Machine-learning estimates, not calculations

compound & functional & remark & result \\
\hline
cubic Nb3Sn (110)/fcc Ag (110) & ML-r²SCAN+rVV10 & - & work of separation per unit area 2.93 J/m² \\
P-6m2 ZrTe(11-20) on C2/m As2Te3(100) & ML-r²SCAN+rVV10 & this method failed a lab check: work of separation & work of separation per unit area 1.06 J/m² \\
hexagonal Cd (10-10)/tetragonal MgF2 (100) & ML-r²SCAN+rVV10 & this method failed a lab check: work of separation & work of separation per unit area 0.31 J/m² \\
rhombohedral NaBiO3 (0001)/hexagonal BeO (0001)A & ML-r²SCAN+rVV10 & - & work of separation per unit area 1.47 J/m² \\
chalcopyrite MgGeAs2 (110)/rhombohedral KYS2 (0001) & ML-r²SCAN+rVV10 & - & work of separation per unit area 0.23 J/m² \\
tetragonal MnAl (201)/chalcopyrite MgGeP2 (001) & ML-r²SCAN+rVV10 & this method failed a lab check: work of separation & work of separation per unit area 2.12 J/m² \\
tetragonal FePt (101)/orthorhombic W2C (010) & ML-r²SCAN+rVV10 & - & work of separation per unit area 4.37 J/m² \\
tetragonal MnAl (001)/monoclinic HfTe3 (001) & ML-r²SCAN+rVV10 & - & work of separation per unit area 1.6 J/m² \\
cubic YIr2 (110)/cubic HfB12 (100) & ML-r²SCAN+rVV10 & - & work of separation per unit area 4.5 J/m² \\
Fm-3m Cu(111) on P42/m PdS(101) & ML-r²SCAN+rVV10 & this method failed a lab check: work of separation & work of separation per unit area 1.91 J/m² \\
defect chalcopyrite ZnAl2Se4 (100)/tetragonal ThOS (001) & ML-r²SCAN+rVV10 & - & work of separation per unit area 0.34 J/m² \\
Re(0001) on S-ended Ti2SC(0001) (211 MAX structure) & ML-r²SCAN+rVV10 & this method has passed no lab check, and failed one on pairs that react & interface separation energy 2.73 J/m² \\
monoclinic Ga2O3 (100)/orthorhombic SrN6 (001) & ML-r²SCAN+rVV10 & - & work of separation per unit area 0.51 J/m² \\
cubic ScAs (100)/cubic ZrB12 (111) & ML-r²SCAN+rVV10 & - & work of separation per unit area 2.18 J/m² \\
tetragonal TaMoN (001)/orthorhombic AlGaN2 (010) [wurtzite (10-10)] & ML-r²SCAN+rVV10 & this method failed a lab check: work of separation & work of separation per unit area 1.94 J/m² \\
Tl (0001) deposited on MnP-structured NiGe (111) & ML-r²SCAN+rVV10 & this method has passed no lab check, and failed one on pairs that react & interface separation energy 1.19 J/m² \\
cubic GaSb (111)A/zinc-blende ZnTe (111)A & ML-r²SCAN+rVV10 & - & work of separation per unit area 0.9 J/m² \\
α-ThSiO4 (100)/orthorhombic CaSO4 (001) & ML-r²SCAN+rVV10 & - & work of separation per unit area 0.67 J/m² \\
P63/mmc Hf(10-10) on P42/mnm Ti2N(111) & ML-r²SCAN+rVV10 & - & work of separation per unit area 4.21 J/m² \\
tetragonal TiAlN2 (001) [rock salt (100)]/monoclinic TiO (201) & ML-r²SCAN+rVV10 & - & work of separation per unit area 2.67 J/m² \\
rhombohedral Bi (0001)/orthorhombic TiGe2 (001) & ML-r²SCAN+rVV10 & - & work of separation per unit area 0.75 J/m² \\
cubic TiIr3 (110)/rhombohedral AlF3 (10-14) & ML-r²SCAN+rVV10 & this method failed a lab check: work of separation & work of separation per unit area 0.81 J/m² \\
trigonal NiTe2 (0001)/α2-Ti3Al (0001) & ML-r²SCAN+rVV10 & - & work of separation per unit area 2.19 J/m² \\
half-Heusler NbFeSb (110)/cation-ordered rock-salt Li3NbO4 (110) & ML-r²SCAN+rVV10 & - & work of separation per unit area 0.86 J/m² \\
Im-3m Mo(110) on P-3m1 HfTe2(0001) & ML-r²SCAN+rVV10 & - & work of separation per unit area 1.47 J/m² \\
hexagonal Tc (0001)/tetragonal NbPd3 (001) & ML-r²SCAN+rVV10 & - & work of separation per unit area 5.12 J/m² \\
Pm-3m YAg(110) on P21/m TaSe3(10-2) & ML-r²SCAN+rVV10 & - & work of separation per unit area 1.97 J/m² \\
Cmcm NaAlF4(010) on I-42d CuAlS2(110) & ML-r²SCAN+rVV10 & - & work of separation per unit area 0.45 J/m² \\
Al3Sc (111) deposited on rock salt-structured VN (001) & ML-r²SCAN+rVV10 & this method has passed no lab check, and failed one on pairs that react & interface separation energy 1.87 J/m² \\
WC-type ZrTe (10-11)/orthorhombic TaVO5 (100) & ML-r²SCAN+rVV10 & this method failed a lab check: work of separation & work of separation per unit area 1.54 J/m² \\
bcc W (100)/trigonal HfS2 (0001) & ML-r²SCAN+rVV10 & this method failed a lab check: work of separation & work of separation per unit area 2.09 J/m² \\
P63/mmc Ta4AlC3(0001) on Cmcm ZrTe5(021) & ML-r²SCAN+rVV10 & - & work of separation per unit area 2.21 J/m² \\